Estimated by a model fitted to DFT

When the (Cl_{O}–Zn_{In}) defect complex in bixbyite diindium trioxide is calculated with ML-hybrid DFT (HSE06) (remark: shallow levels aren't counted), the transition level above valence band (+2/+1) is 0.16 eV. When the (Fe_{Al}–V_{Al}) defect complex in θ-aluminum(III) oxide (C2/m) is calculated with surrogate hybrid DFT (HSE06) (remark: shallow levels aren't counted), the transition level above valence band (-2/-3) is 2.66 eV. When the (V_{Si}–K_{i}) defect complex in beta-trisilicon tetranitride is calculated with surrogate hybrid DFT (HSE06), the binding energy (positive if they attract) (v_Si(-2) + K_i(+1) → v_Si–K_i(-1)) is 3.28 eV. We ran ML-hybrid DFT (HSE06) on Ca on Al's site next to Sr on Al's site in wurtzite AlN (P63mc) and found that its binding energy (positive if they attract) (between neutral defects) is 0.45 eV.